These calculated values have been blurred a little, so none is exact.

Result for N on the O site paired with N on the O site (N_{O}–N_{O}) in zircon (ZrSiO₄), approximate hybrid DFT (HSE06) level, E_bind (positive if bound) for neutral defects: about 1.0 eV.
With exchange and correlation described by approximate DFT (r2SCAN), the relative energy (As site in the 2nd atomic layer of In₀.₅Al₀.₅As vs. main interface site) for substitutional N on the As site at the In₀.₅Al₀.₅As/In₀.₅Ga₀.₅As(001) interface (1.44×10¹⁴ atoms/cm²) is about -0.02 eV.
[approximate r²SCAN (VASP, on a learned potential's structure, cutoff ev: 450, mesh ang: 32)] The segregation energy per point defect for a Σ17(223) grain boundary in Ir with H in hole 2 and C in hole 3 and N for its roomy atom and P for its tight atom is -1.1 eV.
Based on approximate DFT (r2SCAN), the ΔG_seg at grain boundaries for Cu dissolved in Mo at 400 K is estimated at about -0.98 eV.
The approximate r²SCAN+rVV10 with HSE06 band edges number for the conduction band step from GaBO₃ to GaN of F-43m GaN(110) on R-3c GaBO3(10-11) is about -1.17 eV.
We report the approximate DFT (r2SCAN) migration barrier in the (0 0 1) plane for Ta migration by the interstitial mechanism in AlN (P63mc, wurtzite, charge +2, unpaired electrons: 1) as 1.34 eV.
The metastable Ec − ε(+3/+2) obtained with approximate hybrid DFT (HSE06) for Mg on the Zn site paired with N on the O site (Mg_{Zn}–N_{O}) in monoclinic InGaZnO₄ (P2/m, #10, atomically ordered alloy) is about 1.9 eV.
Going by approximate DFT (r2SCAN), the upper bound to the energy barrier for migration in three dimensions for Ga migration by the vacancy mechanism in TiO2 (P42/mnm, rutile, on Ti's site, paired with a vacancy of Ti, charge -5) (remark: The guest and the vacancy have formal charges of one sign, so they may repel, and be kept together only by the definition) should be 1.1 eV.
For substitutional C paired with a Li interstitial defect (C_{Ge}–Liᵢ) in Ge, the approximate hybrid DFT (HSE06) E_bind (positive if bound) for neutral defects is 0.0 eV.
The entry for N on the O site paired with Ti on the Hf site (N_{O}–Ti_{Hf}) in monoclinic HfO₂ (P2₁/c, #14) records the approximate DFT (r2SCAN) lowest energy found at a separation of 4.45 Å relative to the nearest-neighbor pair (charge state -1) as 0.02 eV.
The short answer is that the approximate r²SCAN+rVV10 with HSE06 band edges conduction band step from ZrNI to CdPSe₃ for 1L-CdPSe₃/1L-ZrNI is 0.0 eV.
Approximate DFT (r2SCAN) | substitutional S on Ge or Si sites at the Si/Si₀.₇₅Ge₀.₂₅(001) heterointerface (1.66×10¹⁴ atoms/cm²) (remark: the alloy is an ordered stand-in) | relative energy (Ge site in the 2nd atomic layer of Si₀.₇₅Ge₀.₂₅ vs. main interface site) | about 0.04 eV
For a system consisting of substitutional Be paired with substitutional O (Be_{C}–O_{C}) in cubic C (Fd3̄m, #227), the approximate DFT (r2SCAN) lowest energy found at a separation of 2.95 Å relative to the nearest-neighbor pair (charge state 0) is about 3.32 eV.
